Estimates from a network trained on simulations (not first-principles results)

With ML-r²SCAN with HSE06's shift, we obtain for amorphous Al52Si48 oxynitride with 55% N (remark: a learned potential made the glass; this method failed a lab check) a predicted Tauc gap of 4.86 eV.